Surrogate-model predictions

| crystal | symmetry | case | theory | remark | result |
|---|---|---|---|---|---|
| zinc-blende SiGe | F-43m | complex of the Ga-on-Ge substitution and one H atom in place of a host Si atom at nearest-neighbour separation, an ordered alloy | ML-HSE06 | - | fixed-charge binding energy (q = -1) 0.2 eV |
| C | Fd-3m | Be on C's site next to interstitial Na | ML-estimated HSE06 | - | charge-conserving binding energy for Be_C(-2) + Na_i(+1) → Be_C–Na_i(-1) 3.11 eV |
| zinc-blende GaAs | - | Cl_As-V_As pair | ML-HSE06 | shallow levels aren't counted | transition level above valence band (0/-1) 1.25 eV |
| InGaZnO4 | P2/m | first-neighbour pair formed by the Mn-on-Zn substitution and W on the In sublattice, an ordered alloy | ML-predicted HSE06 | shallow levels aren't counted | transition level above valence band (+3/+2) 1.91 eV |
| wurtzite AlN | - | Mn substituting for Al with Zn occupying one Al site as its nearest neighbour | ML-HSE06 | shallow levels aren't counted | thermodynamic charge transition level (0/-1) from the valence band 1.85 eV |
| sinoite (Si2N2O) | - | 1NN complex of Sn on the Si sublattice with Al at a site normally held by Si | ML-HSE06 | - | energy released by the reaction Al_Si(-1) + Sn_Si(0) → Al_Si–Sn_Si(-1) 0.01 eV |
| α-quartz SiO2 | P3221 | extra, interstitial potassium atom beside substitutional phosphorus on the oxygen sublattice | surrogate HSE06 | - | energy gain upon P_O(0) + K_i(+1) → P_O–K_i(+1) 0.4 eV |
| ZrO2 | P21/c | vanadium migration by the interstitial mechanism, monoclinic, charge +5 | surrogate r²SCAN | - | migration barrier 2.04 eV |
| cubic BN | - | Ca on the B sublattice adjacent to In substituting for B | surrogate HSE06 | - | fixed-charge binding energy (q = +2) 0.59 eV |
| tetragonal SrTiO3 | - | first-neighbour pair formed by Mg at a site normally held by Ti and an interstitial Cr atom | ML-predicted HSE06 | - | complex binding energy for total charge -2 0.21 eV |
| zinc-blende GaSb | - | 1NN complex of the H_i defect with S on the Sb sublattice | ML-predicted HSE06 | shallow levels aren't counted | transition level above valence band (+2/0) 0.11 eV |
| monoclinic Ga2O3 | - | Si at a site normally held by Ga directly beside one N atom in an interstitial position | estimated HSE06 | - | complex binding energy, Si_Ga(+1) + N_i(0) → Si_Ga–N_i(+1) 0.08 eV |
| wurtzite BeO | - | Ga on O's site next to P on O's site | ML-HSE06 | - | Fermi-level-dependent binding energy at the conduction band's bottom -0.61 eV |
| ZnO | - | diffusing Si interstitials [+2], wurtzite | ML-estimated r2SCAN | - | migration barrier 0.97 eV |
| polar orthorhombic HfO2 | Pca21 | S on O's site next to Sn on Hf's site | ML-predicted HSE06 | shallow levels aren't counted | E(+6/+4) − E_VBM 0.9 eV |
| ZrSiO4 | I41/amd | complex of silver in place of one silicon atom and substitutional tin on the silicon sublattice | ML-estimated HSE06 | shallow levels aren't counted | -1/-2 level, VBM-referenced 2.26 eV |
| Ge-I | - | interstitial Li next to interstitial Li | estimated HSE06 | shallow levels aren't counted | energy of the +2/0 transition above the valence band top 0.63 eV |
| zinc-blende ZnSe | F-43m | V_Se defect adjacent to Cu substituting for Zn | surrogate HSE06 | - | binding energy of the neutral pair 1.25 eV |
| α-Al2O3 | - | zirconium in place of one aluminum atom beside substitutional tantalum on the aluminum sublattice | surrogate HSE06 | - | energy lowering upon pairing, Ta_Al(0) + Zr_Al(+1) → Ta_Al–Zr_Al(+1) 1.17 eV |
| 3C-SiC | F-43m | Fe_i interstitial paired with a H_i interstitial | ML-predicted HSE06 | - | complex binding energy, Fe_i(+1) + H_i(-1) → Fe_i–H_i(0) 1.37 eV |
| Cu2O | Pn-3m | Sr migration by the interstitial mechanism, cuprite, charge +2 | estimated r2SCAN | - | migration barrier 0.47 eV |
| YF3 | Pnma | Ga migration by the interstitial mechanism, orthorhombic, charge -1 | ML-predicted r2SCAN | - | diffusion barrier 0.7 eV |
| hexagonal La2O3 | P-3m1 | single C atom replacing La and S on the O sublattice on neighbouring sites | estimated HSE06 | shallow levels aren't counted | ε(+7/+5) − E_V 0.95 eV |
| HfZrO4 | Pc | Se_O-Si_Zr complex, an ordered alloy | estimated HSE06 | - | complex binding energy, Se_O(+2) + Si_Zr(0) → Se_O–Si_Zr(+2) 1.93 eV |
| hexagonal GaN | - | C_Ga-Li_i complex | surrogate HSE06 | - | energy released by the reaction C_Ga(+1) + Li_i(+1) + e⁻ → C_Ga–Li_i(+1) 0.66 eV |
| anatase TiO2 | I41/amd | C_Ti-Na_Ti complex | ML-HSE06 | - | binding energy associated with C_Ti(0) + Na_Ti(-1) → C_Ti–Na_Ti(-1) 1.3 eV |
| MgO | Fm-3m | complex of Ag occupying one Mg site and Ni at an interstitial site at nearest-neighbour separation | ML-HSE06 | shallow levels aren't counted | transition level above valence band (0/-1) 4.55 eV |
| bixbyite Sc2O3 | - | Ti substituting for Sc beside Mg replacing a Sc atom | ML-predicted HSE06 | - | binding energy (positive if they attract) (between neutral defects) 3.64 eV |
| bixbyite In2O3 | Ia-3 | first-neighbour pair formed by one Cl atom in place of a host O atom and the Be_i defect | ML-HSE06 | - | binding energy (positive if they attract) (between neutral defects) -0.58 eV |
| zinc-blende ZnTe | - | nearest-neighbour configuration of C at a site normally held by Zn and a vacant Zn site | ML-predicted HSE06 | - | binding energy of the -2 complex 0.26 eV |
| CaF2 | Fm-3m | Lu_Ca-Li_i pair | estimated HSE06 | - | binding energy (positive if they attract) (between neutral defects) 1.32 eV |
| β-Si3N4 | - | substitutional S on the N sublattice diffusing with a N vacancy in charge state 0 | ML-HSE06 | - | migration barrier 5.23 eV |